# Estimates from a network trained on simulations for materials that may not exist

Within ML-r²SCAN+rVV10, KErTe2 (0001) (R-3m)/CuGaS2 (110) (I-42d) (remark: this method failed a lab check) is found to have a work of separation of 0.3 J/m^2.
Ta4Hf2Sc3N3 (P6_3mc) was studied in ML-DFT-r2SCAN, where its predicted electronic band gap equals 0.0 eV.
the Ru (10-11)–ML HfSe2 interface was studied in ML-r²SCAN+rVV10 with HSE06 band edges (remark: this method failed a lab check), where its Schottky barrier height for electrons equals 0.3 eV.
The (10-3) surface of Nd3Pt8Sn3 (C2/m) was studied in ML-DFT-r2SCAN, where its work function φ equals 4.1 eV.
Within ML-r²SCAN+rVV10, C17H9Cl2NO3Pb (P-1) is found to have a predicted electronic band gap of 2.2 eV.
A tantalum-on-strontium antisite (Ta_{Sr}) in TaSrF7 (P2_1/m) (at the defect's most favorable μ limit) was studied in ML-r²SCAN with HSE06 band edges (remark: further charges may be stable), where its formation energy with the Fermi level at midgap equals -2.1 eV.
Within ML-r²SCAN, quasi-harmonic to first order, Ti4Ga2N3 (Pm) is found to have a mean linear thermal expansion coefficient at 300 K from r2SCAN of 8 ×10⁻⁶ K⁻¹.
Within ML-r²SCAN with HSE06 band edges, Te on Bi's site in KBiBeF6 (P21/m) (remark: further charges may be stable) is found to have a (0/+) donor level above the valence band of 3.8 eV.
Within ML-DFT-r2SCAN, Rh2TmP2 (I4/mmm) is found to have a plasma frequency of 3.7 eV.
the VRh/α-Ga2O3 (0001) interface was studied in ML-DFT-r2SCAN, where its areal energy density of the interface equals 0.5 J/m^2.
Bi4CuGa2Mg4 (Cmce) was studied in ML-DFT-r2SCAN, where its formation enthalpy equals -0.1 eV atom⁻¹.
Within ML-HSE06 + spin-orbit coupling, the AlAs0.5625P0.4375/GaAs0.75Sb0.25 interface grown on GaAs(110) (remark: this method failed a lab check) is found to have an electron barrier from AlAs0.5625P0.4375 into GaAs0.75Sb0.25 of 0.1 eV.